Mo(110) grown on hexagonal GaN(11-20) by ML-r2SCAN+rVV10 (remark: this method failed a lab check) -> separation work 2.95 J/m²